Properties predicted by machine learning for possibly hypothetical materials (not first-principles results):

[ML-r2SCAN+rVV10] orthorhombic SrSnO3(010)/hexagonal Mg(10-10) junction (remark: this method failed a lab check): interface separation energy = 2.8 J m⁻²
[ML-r2SCAN+rVV10] AgGaAs2Se6 bilayer (remark: this method failed a lab check): separation work = 0.28 J m⁻²
[ML-r²SCAN] Mo2Ni21B6 (Fm-3m, no. 225): bulk resistivity at room temperature = 42 uOhm cm
[ML-r²SCAN] Ca7Sn6 (Pnma, no. 62): plasma frequency = 1.4 eV